Properties predicted by machine learning for real and hypothetical materials (not simulated directly)

## monoclinic copper mercury tin selenide (Cu₂Hg₂SnSe₅) (P2₁, no. 4)
ML-GW (G0W0@HSE06) results
estimated band gap: 0.22 eV